Estimates, from a fitted model

Columns: ML-estimated thermal conductivity [W m⁻¹ K⁻¹]; ML-estimated formation enthalpy [eV/at.]
Rb3Lu2B3O9: 2.38, -2.95
Ba0.29Ca0.71F2: 3.29, -4.23
CrSiSb3: 4.09, -0.09
LaAgSO5: 1.41, -2.17
Ba0.9Sr0.1F2: 3.58, -4.18
CdS2Sn: 1.16, -0.57
Li3HoAs2: 3.25, -1.08
SmNb5O14: 1.51, -3.02
Al0.18In0.82As: 6.7, -0.35
Zr2S5: 5.01, -1.74
Al1.5Pr0.5SiO5: 3.17, -3.45
Cd0.98Be0.02Te: 3.26, -0.49
Ca0.2Sr0.8F2: 3.58, -4.22
SnTe3As: 0.60, -0.15
NaTe: 0.98, -0.80
TbY3S6: 1.70, -2.38
Zr2Hg3S7: 0.95, -0.98
Ca5As3: 2.14, -1.24
copper(II) iodide: 1.48, -0.23
Ga2Mg3Ge3O12: 4.32, -2.45
PrCdSeO: 1.99, -2.19
Ca2Si3PtO9: 3.50, -2.91
CrErS3: 1.90, -1.61
cubic Ni0.66Pd0.34CoSb (F-43m): 18.6, -0.21